Surrogate-model predictions

- P63/mmc Ru(10-11) on P63/mmc Lu(10-11): ML-predicted r2SCAN+rVV10 interface separation energy 4.48 J/m2
- Zr5Si3 (0001)/LaH2 (111) stack: ML-predicted r2SCAN+rVV10 interface separation energy 1.91 J/m2